Imma BaPbO3(001) on P63/mmc MoSe2(0001) | ML-r2SCAN+rVV10 with HSE06 band edges | valence band offset Ev(film) − Ev(substrate): -0.9 eV
Cr(110) on CeO2(110) (fluorite structure) | ML-r2SCAN+rVV10 (remark: this method failed a lab check) | reversible work per unit area to separate the interface into two free surfaces: 2.5 J m-2
GaTe [P63/mmc] | ML-r2SCAN and r2SCAN+rVV10 | low-frequency dielectric constant: 10
monoclinic rubidium lead fluoride [Cm] | ML-HSE06 | clamped-ion dielectric permittivity ε(∞): 2.5
glassy Sr0.67W0.33O0.779N0.587 | ML-r2SCAN+rVV10 (remark: a learned potential made the glass) | mass per unit volume: 5.5 g/cm³
tetragonal Sr2NbRu2RhO10 [I-4m2] | ML-r²SCAN | plasma energy ħω_p: 1.7 eV
monoclinic Sr2N2Se6 [P21/c], Se vacancy (V_Se) | ML-r2SCAN+rVV10 with HSE06 band edges (remark: further charges may be stable) | charge-state transition level (+1/0) referenced to the VBM: 0.2 eV
BaZnPF [P4/nmm], (101) surface, from the bulk band edges | ML-r²SCAN | ionisation energy: 3.6 eV
monoclinic Ir31MoPbTe7Se24 [Cm] | ML-r2SCAN+rVV10 | incompressibility: 111 GPa
monoclinic LaBTe4Pb5S4 [P21/c] | ML-r2SCAN+rVV10 | average lattice thermal conductivity κL at 300 K without isotope scattering (Boltzmann transport equation, r2SCAN): 0.5 W m-1 K-1
orthorhombic MgCdSe2 [Pna21] | ML-r²SCAN | hole effective mass: 1.3 m_e
orthorhombic BaCuCl3 [Cmcm] | ML-r²SCAN | r2SCAN electronic dielectric constant: 3.5
triclinic BaSbS2F [P-1] | ML-HSE06 | estimated band-gap energy: 2.5 eV
orthorhombic Sr3Al4O9 [Cmm2] | ML-r2SCAN0 | low-frequency dielectric constant: 8
Ga(010) on BaSO4(100) (baryte structure) | ML-r2SCAN+rVV10 (remark: this method failed a lab check) | reversible work per unit area to separate the interface into two free surfaces: 0.4 J m-2
YScAl6 [P-6m2] | ML-r²SCAN | modulus of elasticity in shear: 52 GPa
glassy Ge25Si6Sb9Te60 (at.%) | an ML model of a learned potential | density (d): 5.3 g/cm³
orthorhombic KNa2Sn2Cl7 [Imm2] | ML-HSE06 | estimated band-gap energy: 2.4 eV
orthorhombic NbMoBN [Cmcm] | ML-r²SCAN | mean linear CTE at 300 K: 6 ppm/°C
monoclinic WPt3 (312) surface [Cm] | an ML model of the study of adsorption in HSE06 (starting from r2SCAN's structures) | HSE06 adsorption energy of OH: -0.9 eV
amorphous SiO2–HfO2 dielectric stack incorporating a layer of Mo–In–O with cation fractions of 75% Mo and 25% In | ML-r²SCAN (remark: a learned potential made the glass; this method failed a lab check; the HfO2 is largely crystalline) | threshold voltage shift: -0.23 V
glassy Te0.96Ti0.04O1.085N0.61 | ML-r²SCAN (remark: a learned potential made the glass) | estimated electronic band gap taking tail states into account: 1.8 eV
PdTe2(0001)/PtSe2(0001) | ML-r2SCAN+rVV10 (remark: this method failed a lab check) | work per unit area to separate the interface into two free surfaces: 0.4 J m-2
tetragonal BaWO3 (210) surface [P4/m] | ML-r2SCAN+rVV10 | specific surface energy: 1.4 J m-2
amorphous B63N20Si11O6 at 2.915 g/cm³ | ML-r²SCAN (remark: a learned potential made the glass) | static relative permittivity εr: 15
a-HfO2 covered by crystalline Pd | ML-r²SCAN (remark: a learned potential made the glass) | work per unit area to separate the interface without relaxation: 1.1 J m-2
PtCuZn [P-3m1] | ML-r²SCAN | E_form: -0.3 eV atom⁻¹
Ir2SiO6 [P42/mnm] | ML-r²SCAN | E_form: -1.5 eV atom⁻¹
Zr4Al3Fe3Mo2 [P321], Mo migration by the vacancy mechanism, path: the easiest | ML-r2SCAN on a learned potential's paths | activation energy for migration: 2.0 eV
CuZn(110) on YSi(010) (CrB structure) | ML-r2SCAN+rVV10 (remark: this method failed a lab check) | reversible work per unit area to separate the interface into two free surfaces: 2.2 J m-2
cubic rubidium fluoride [Fm-3m] | ML-r2SCAN, quasi-harmonic to first order | average linear CTE at 300 K (r2SCAN): 30 ppm/°C
SrMnRhAs2 [I-4m2] | ML-r²SCAN | incompressibility: 65 GPa